None of the values below was calculated or measured; each is a machine-learned estimate of what the named method would yield. Some random noise has been added.

[estimated HSE06] The complex binding energy (neutral defects, > 0 is attractive) for the Sc_{i}-O_{Te} associate in ZnTe (zinc telluride) (F-43m) is 1.1 eV.
The pair binding energy (neutral defects, energy released on pairing) for vanadium on Si's site next to interstitial Ni in diamond cubic Si (Fd-3m), according to estimated HSE06, is 2.45 eV.
For a beryllium dopant on a germanium site next to a rhenium dopant on a germanium site in zincblende SiGe (modeled as an ordered alloy), we find the estimated HSE06 pair binding energy (energy released on pairing) for neutral defects to be 0.6 eV.
In the case of an Au substitutional next to an interstitial Mn atom in diamond-cubic germanium, the complex binding energy for neutral pair from neutral constituents (positive = bound) from estimated HSE06 is about 1.4 eV.
Note on a B-site vacancy adjacent to Cd incorporated on the B sublattice in BN (#216): pairing energy (neutral pair from neutral constituents, energy released on pairing) with estimated HSE06 is 2.2 eV.
